Formula; Symmetry; Case; Functional; Remark; Result
LuCo3B2; P6/mmm; -; ML-DFT (PBEsol); -; shear modulus 146 GPa
WMg2O5; Cmcm; temperature: 300 K; ML-DFT (r2SCAN); -; isotopically pure lattice thermal conductivity 3.2 W/(m K)
C14H38N4NiO10; P-1; -; ML-r²SCAN+rVV10; -; hole mass 22 m_e
Cu4B4TeSe7; P1; -; ML-hybrid DFT (HSE06); without LO-TO splitting; highest zone-center phonon frequency 639 cm⁻¹
CaGaAs; Pnma; -; ML-r²SCAN+rVV10; -; shear modulus 32 GPa
Al host with Sc solute at T = 550 K; -; -; ML-DFT (r2SCAN); -; free energy of segregation to grain boundaries -0.4 eV
SnTiO3; Pm-3m; -; ML-PBE0; -; electronic permittivity 7.6
PtCd2Li3O6; C2/m; -; ML-hybrid DFT (HSE06); -; predicted band gap 0.0 eV
RuPtIn3; P21/m; -; ML-r²SCAN+rVV10; -; shear modulus 44 GPa
tetragonal K2PdCl4 (001)/trigonal HfSe2 (0001) heterojunction; -; -; ML-r²SCAN+rVV10 with HSE06 band edges; -; valence offset (film less substrate) -0.2 eV
PtIrGe2; Pmc21; -; ML-DFT (r2SCAN); -; plasma frequency 3.8 eV
ordered Mg0.5Zn0.5Se; I-42d; (102) facet, from the bulk band edges; ML-hybrid DFT (HSE06); -; ionization potential 6.6 eV
ordered ScTe0.25S0.75; Cmmm; (110) facet; ML-DFT (r2SCAN); -; work function 4.3 eV
BaWSeN2; Pna21; -; ML-r²SCANh; -; static dielectric constant 20
a-Si0.6Mg0.4O1.6 in contact with GaN; -; -; ML-r²SCAN with hybrid band edges; "a learned potential made the glass; this method failed a lab check"; electron barrier 3.3 eV
non-crystalline Co63Fe22Ta15; -; -; ML-DFT (r2SCAN); a learned potential made the glass; density 10.5 g/cm³